Surrogate-model predictions

With ML-predicted r²SCAN+rVV10, we obtain for MnSb(10-10) with a Ti3Al(20-21) overlayer a work of separation of 2.7 J/m².

Calculations on TiGe2(111) with an Ag3Sn(100) overlayer with ML-predicted r²SCAN+rVV10 yield a work of separation of 1.3 J/m².